Every entry in this file is a machine-learned estimate of what the listed functional would return, not a calculated or measured result. Some random noise has been added.

The ML-r2SCAN data give the segregation energy (minimum dopant energy over interface sites minus its energy within the semiconductor) for Mn at an interstitial site where TiB meets Si(001) (remark: an idealized interface) as -2.5 eV.
The ML-r2SCAN result for the segregation energy of Al on a host lattice site at the interface of Er5Si3 on Ge(111) (remark: an idealized interface) is about -0.5 eV.
Turning to the W_i defect located at the Si(001)/Zr6FeAl2 boundary (remark: an idealized interface), the ML-r2SCAN segregation energy (energy change on moving the dopant from inside the semiconductor to its most stable interface site) amounts to -2.3 eV.
As for O at an interstitial site at the interface of amorphous Ta0.8B0.2O2.3 on Si3Ge(001) (remark: an idealized interface; a learned potential made the glass), the solute segregation energy (energy with the dopant at its preferred interface site less that with it in the semiconductor) with ML-r2SCAN comes out at about -1.0 eV.
